LaGa2(10-12) [P6/mmm]/ScSe(100) [Fm-3m] was studied in ML-r²SCAN+rVV10, where its ΔΦ (LaGa2 relative to ScSe) equals 0.55 eV.
Within ML-r²SCAN+U, ZnNiP2O7 in P-1 is found to have an elastic stiffness C11 of 220 GPa.
TiPd5Te in P4/mmm was studied in ML-r2SCAN, where its lightness (L*) equals 82.3.
Within ML-r²SCAN+rVV10, AgPd2Te6 in R-3 is found to have a bare intraband plasma frequency ħω_p of 3.82 eV.